Task: estimate the ML-r²SCAN+rVV10 result for tetragonal MgF$_{2}$(100) on a cubic BeSe(100) substrate.
Answer: shortest nearest-neighbor distance across the interface 1.5 Å